Estimates, from a fitted model

# ML-estimated heat of formation [eV/atom]; ML-estimated bulk modulus B [GPa]; ML-estimated thermal conductivity k [W m⁻¹ K⁻¹]; ML-estimated shear modulus [GPa]; ML-estimated volume per atom [Å³]
Rb4Pr2O5: -2.42 45.8 1.1 18 21.9
HoInCo: -0.40 85 7.2 41 20.1
Ce2OBr4: -2.72 34.0 1.0 17 27.7
In5Te3As3: -0.36 39.3 2.0 18 30.9
BeSeO4: -1.54 33.9 11 29 12.44
Fm-3m TiTe12: -0.15 26.7 2.3 15 32.3
Pnnm Pb7Br16: -0.95 20.8 0.43 7.2 31.1
Na2MnO3: -1.95 88 3.1 52 10.99
CoI3: -0.26 14.0 1.1 8 33.9
N2H8TeO4: -0.66 18.7 1.1 9 9.51
Pnma Mg2SeO3F2: -2.62 78 3.1 47 11.78
Rb6Ho21Se34F: -2.07 43.7 1.3 23 28.6
Cs2NaAlCl6: -2.22 21.7 0.69 11 28.1
Mn3SbBr9: -0.98 17.8 0.76 8 30.0
Ba8Sb4O17: -2.64 95 2.1 43 16.75
MgN2: -0.31 86 14 42 11.36
FeAl0.2Si0.8: -0.38 211 39 140 10.96
CuTiS3: -1.04 55 1.4 27 18.28
P2/c HfBr4: -1.58 11.7 1.0 6.6 32.5
Ta3Ge: -0.24 200 12 80 17.09
Dy3Tl2: -0.47 59 3.7 25 27.7
Y2Ge2Te7: -0.78 29.3 0.9 15 31.5
CsF8Li2MoNa: -2.98 37.7 1.3 20 13.90
Hf2Ni7: -0.49 186 23 80 12.63
Si2TiAl: -0.46 124 35 90 14.76
Pd3Rh2Pb5: -0.30 96 19 32 20.2
EuOs2: -0.10 169 11 61 18.56
NdAlFeHO5: -2.67 147 4.1 70 10.46
Rb10Ga3ReO13: -1.92 41.3 1.2 15 19.60
BaH2Br2O: -1.83 24.1 0.9 12 20.5
Cs11S3: -0.70 4.33 1.6 1.7 77.3
SiNiO3: -2.38 141 7.1 79 10.12